Machine-learning estimates, not calculations

P63/mmc MnAs(10-11) on Pm-3n V3Sb(100)
functional: ML-r2SCAN+rVV10
work of separation: 3.01 J/m²

film of tetragonal CuAu (001) on cubic RbBr (100)
functional: ML-r2SCAN+rVV10
remark: this method failed a lab check: work of separation
work of separation: 0.48 J/m²